Estimated by a model fitted to DFT

| Formula | System | Method | Remark | +1/0 charge-state transition energy above the VBM [eV] |
|---|---|---|---|---|
| silicon | complex of one La atom in place of a host Si atom and substitutional C on the Si site at nearest-neighbour separation | ML-estimated HSE06 | shallow levels aren't counted | 0.41 |